rhombohedral P₃MoO₆ (R3, No. 146) / ML-r2SCAN meta-GGA / elastic shear modulus 12.4 GPa
tetragonal Ta₃Fe₃Mo₄Au₂ (P4/mmm, No. 123) / ML-r2SCAN meta-GGA / elastic shear modulus 73 GPa
Mn3NiTe10As (P42/mmc) / ML-r²SCAN+rVV10 / elastic shear modulus 16.4 GPa
rhombohedral Fr₄Au₇Ga₂ (R3̄m, No. 166) / ML-r2SCAN meta-GGA / elastic shear modulus 10.7 GPa
orthorhombic Mn₂ZnAs₂ (Ibam, No. 72) / ML-r2SCAN meta-GGA / elastic shear modulus 28.0 GPa
tetragonal HoAgS₂ (P4₃2₁2, No. 96) / ML-r2SCAN meta-GGA / elastic shear modulus 25.9 GPa
IrAuSn4 (P4/mmm) / ML-r2SCAN meta-GGA / elastic shear modulus 25.0 GPa
monoclinic Ba₂RhS₂ (C2/m, No. 12) / ML-r²SCAN+rVV10 / elastic shear modulus 23.9 GPa